Estimated by a model fitted to DFT

crystal & method & remark & ideal work of separation (W_sep) [J m⁻²] \\
\hline
WSe2(0001) covered by NbPd3(001) & ML-r2SCAN+rVV10 & this method failed a lab check: work of separation & 1.3 \\
I4/mcm CoSn2(101) on P6/mmm LaGa2(10-11) & ML-r2SCAN+rVV10 & - & 1.7 \\